| Formula | Space group | System | Method | Remark | Result |
|---|---|---|---|---|---|
| amorphous As21Ge16Sb4Se59 | - | - | ML-r2SCAN+D3 | a learned potential made the glass | predicted band gap E<sub>g</sub> excluding band-tail states 1.71 eV |
| ZnS (100) (F-43m) with a Ta (110) (Im-3m) overlayer | - | - | ML-r2SCAN+rVV10 with HSE06 band edges | this method failed a lab check | Schottky barrier Φ<sub>n</sub> 1.56 eV |
| CaScAsF2 | P63mc | - | ML-r2SCAN meta-GGA | - | static dielectric constant κ 18.7 |
| AgCuZnSiTe<sub>4</sub> | I-4, tetragonal | temperature: 300 | ML-r2SCAN+rVV10 | - | isotropic average of the lattice thermal conductivity tensor at room temperature without isotopic disorder (phonon Boltzmann equation, r2SCAN meta-GGA) 3.04 W/m·K |
| NASICON-type BaZr<sub>4</sub>(PO<sub>4</sub>)<sub>6</sub> | - | interstitial Zr (Zr<sub>i</sub>), in the growth that favours it most | ML-r2SCAN with HSE06 band edges | further charges may be stable | defect formation enthalpy with the Fermi energy at midgap 2.73 eV |
| Sb (0001)/wolframite-type ZnWO<sub>4</sub> (010) interface | - | - | ML-r2SCAN+rVV10 with HSE06 band edges | - | Schottky barrier Φ<sub>n</sub> 0.86 eV |
| Pt | P63/mmc | dilute La solute | ML-r2SCAN meta-GGA | - | solution energy relative to the elemental solute -2.64 eV |
| Ta2MoHg | P4/nmm | - | ML-r2SCAN meta-GGA | - | predicted bandgap energy 0.00 eV |
| CaSi on amorphous SiO2 | - | - | ML-r2SCAN meta-GGA | a learned potential made the glass; this method failed a lab check | effective work function 3.01 eV |
| Be in Ir at 800 K | - | - | ML-r2SCAN meta-GGA | - | segregation free energy at grain boundaries (ΔF<sub>seg</sub>) -0.66 eV |
| La-Re-Bi compound La<sub>2</sub>Re<sub>3</sub>Bi | R-3m, rhombohedral | - | ML-r2SCAN, quasi-harmonic to first order | - | average linear CTE at room temperature (r2SCAN) 9.3 ppm/°C |
| AgIn<sub>2</sub>PSe<sub>2</sub> | I-4m2, tetragonal | Mg replacing In (Mg<sub>In</sub>) | ML-r2SCAN+rVV10 with HSE06 band edges | further charges may be stable | charge-state transition level (0/−1) referenced to the VBM 0.04 eV |
| ordered GeTe<sub>0.875</sub>Se<sub>0.125</sub> | R3m, rhombohedral | Se on the Te site (Se<sub>Te</sub>), in the growth that favours it most | ML-r2SCAN+rVV10 with HSE06 band edges | further charges may be stable | defect formation enthalpy with the Fermi energy at midgap 0.10 eV |
| zircon-type ZrSiO<sub>4</sub> (112) | - | from the bulk band edges | ML-r2SCAN meta-GGA | - | ionization potential (IP) 8.23 eV |
| SrO (100) (Fm-3m) deposited on Na<sub>2</sub>PtO<sub>2</sub> (011) (Immm) | - | - | ML-r2SCAN+rVV10 | this method failed a lab check | work per unit area to separate the interface into two free surfaces 0.65 J m⁻² |
| Mg<sub>2</sub>LaGaAl<sub>2</sub>O<sub>8</sub> | P222<sub>1</sub>, orthorhombic | - | ML-r2SCAN+U | - | shear modulus G 101 GPa |
| Ba<sub>2</sub>Ca<sub>2</sub>BiAsO | I4mm, tetragonal | - | ML-r2SCAN and r2SCAN+rVV10 | - | static dielectric constant κ 20.8 |
| AlMo gate on a-ZrO<sub>2</sub> | - | - | ML-r2SCAN meta-GGA | a learned potential made the glass | work of separation with slabs frozen at the interface geometry 2.27 J m⁻² |
| rubidium sodium copper phosphide RbNa<sub>2</sub>Cu<sub>3</sub>P<sub>2</sub> | Pm, monoclinic | - | ML-r2SCAN meta-GGA | - | optical dielectric constant calculated with r2SCAN 8.4 |
| TbN (100) (Fm-3m) with a Pm (0001) (P6<sub>3</sub>/mmc) overlayer | - | - | ML-r2SCAN+rVV10 with HSE06 band edges | this method failed a lab check; 4f levels left out | Schottky barrier Φ<sub>n</sub> -0.33 eV |
| YB<sub>2</sub> in contact with GaP (100) | - | - | ML-r2SCAN with HSE06 band edges | this method failed a lab check | Schottky barrier Φ<sub>n</sub> 1.01 eV |
| NbO in contact with Si (100), with In segregation | - | - | ML-r2SCAN with HSE06 band edges | this method failed a lab check | Schottky barrier Φ<sub>n</sub> 0.49 eV |
| rubidium lanthanum gadolinium oxide Rb<sub>2</sub>LaGdO<sub>4</sub> | P-3m1, trigonal | - | ML-r2SCAN meta-GGA | - | static dielectric constant κ 18.1 |
| KCaGeCl<sub>5</sub> | C2/c, monoclinic | - | ML-r2SCAN+rVV10 | - | shear modulus G 6.5 GPa |